Machine-learning estimates, not calculations

| formula | functional | remark | work of separation [J/m2] |
|---|---|---|---|
| Zr (0001)/GaPO4 (0001) | ML-estimated r2SCAN+rVV10 | this method failed a lab check: work of separation | 3.12 |
| Cr2AlC (10-10)/Zr (0001) | ML-estimated r2SCAN+rVV10 | - | 3.23 |
| LuPd (100)/TbAs (100) | ML-estimated r2SCAN+rVV10 | - | 2.05 |
| VIr3 (111)/MoP (0001) | ML-estimated r2SCAN+rVV10 | - | 5.7 |
| SrF2 (110)/FeSe2 (101) | ML-estimated r2SCAN+rVV10 | - | 0.29 |
| Zr (10-10)/Hf2Ge (101) | ML-estimated r2SCAN+rVV10 | - | 3.71 |
| YH2 (111)/BaAg2 (121) | ML-estimated r2SCAN+rVV10 | - | 0.97 |
| Ti3AlC (110)/PdAs2 (100) | ML-estimated r2SCAN+rVV10 | - | 3.66 |
| rhombohedral Al2O3 (01-12)/OsAl2 (001) | ML-estimated r2SCAN+rVV10 | - | 1.42 |
| TmAu (110)/Os (10-11) | ML-estimated r2SCAN+rVV10 | - | 4.03 |
| Pnma Ru2Si(100) on R-3c Ni3C(11-23) | ML-estimated r2SCAN+rVV10 | - | 4.46 |
| As2Te3 (100)/Ba2CaWO6 (101) | ML-estimated r2SCAN+rVV10 | - | 0.45 |